Estimates, from a fitted model

# ML-estimated electron effective mass [m₀]; ML-estimated characteristic Debye temperature [K]; ML-estimated room-temperature thermal conductivity [W/(m K)]; ML-estimated average atomic volume [Å³]
beryllium arsenide (Be3As2): 0.379, 500, 16, 14.31
Cd1.45In1.05Er0.05Sn0.45O4: 0.202, 360, 3.6, 12.86
Pb0.6Ge0.4S: 0.290, 190, 0.62, 24.3
InAs0.22P0.78: 0.064, 290, 17, 25.9
Sr0.93La0.07SiO3: 0.491, 490, 2.2, 14.30
Pnma GeS0.09O0.91: 0.53, 330, 2.6, 16.23
Rb6NaPt3I18Br: 0.359, 110, 0.44, 39.1
K2Cd11As12Ge3: 0.080, 210, 1.2, 25.3
FBr: 1.85, 140, 1.3, 21.9
CeBiSe2O: 0.75, 200, 0.8, 23.7
RbHgSb: 0.0497, 140, 1.2, 36.2
MgZnSi2P4: 0.358, 460, 13, 19.82
NaDy2HgSb3: 0.350, 180, 1.5, 28.2
In0.7Al0.3N: 0.157, 480, 22, 13.65
Fd-3m NaAl5S8: 0.71, 390, 2.4, 19.21
InAlZnO4: 0.301, 530, 10, 11.20
SbSr: 0.264, 210, 1.8, 36.1
TlO: 0.56, 160, 2.0, 17.60
Li0.8Ag0.2Br: 0.403, 190, 0.67, 23.1
Sc0.7Y0.3N0.99: 0.289, 750, 10, 12.16
SmLi3Sb2: 0.340, 290, 2.2, 21.7
KHgSb0.7As0.3: 0.0473, 150, 1.0, 32.3
Sr0.8Ge0.2S: 0.52, 300, 1.6, 25.9
YZn2GaO5: 0.333, 470, 8, 12.12